Neural-network predictions (not first-principles results):

glassy Fe84B9Zr7 was studied in ML-r²SCAN (remark: a learned potential made the glass), where its density equals 7.4 g/cm³.
Within ML-r²SCAN+rVV10, HfO2-Al2O3-La2O3-SiO2 glass (molar ratio 64.9:27.3:2.6:5.2) (remark: a learned potential made the glass) is found to have a density of 6.9 g/cm³.